Calculated results with some random noise added

compound; symmetry; system; functional; remark; result
Au; Fm-3m; Pt migration by the vacancy mechanism, fcc, on Au's site, paired with a vacancy of Au; approximate r2SCAN; -; three-dimensional migration energy 1.09 eV
HfZrO4; Pc; carbon–silicon defect pair (C_O–Si_Hf), an ordered alloy; approximate HSE06; -; binding energy E_b for C_O′′ + Si_Hf× ⇌ (C_O-Si_Hf)′′ (isolated defects minus complex) 1.16 eV
InP; -; sulfur–silicon defect pair (S_P–Si_In); approximate HSE06; -; binding energy E_b for neutral defects (isolated defects minus complex) -0.4 eV
beta-Si3N4; P63/m; nitrogen–silicon divacancy (V_N–V_Si); approximate HSE06; v_Si can rearrange into a lower defect; binding energy E_b for V_N• + V_Si′ ⇌ (V_N-V_Si)× (isolated defects minus complex) 3.77 eV
β-Ga2O3; -; tantalum interstitial migration, +5 charge state; approximate r2SCAN; "In r2SCAN a form with the displaced host atom further from the guest, or the host further rearranged, lies up to 0.3 eV below the lowest compact form; The r2SCAN search in 240 sites also met a path whose top is at only about 1.6 eV"; barrier to migration in the [0 1 0] direction 1.82 eV
GeO2; P3121; F migration by the interstitial mechanism, α-quartz, charge -1; approximate r2SCAN; -; barrier to migration in the [0 0 1] direction 0.47 eV
InGaZnO4; P2/m; indium–oxygen divacancy (V_In–V_O), an ordered alloy; approximate HSE06; "the host may rearrange around v_In–v_O(+2); a lower state of v_In–v_O(+2) may be missing"; (2+/0) charge transition level above the VBM 0.88 eV
monoclinic HfO2; -; oxygen divacancy (V_O–V_O); approximate HSE06; -; (-/2-) charge transition level above the VBM 5.04 eV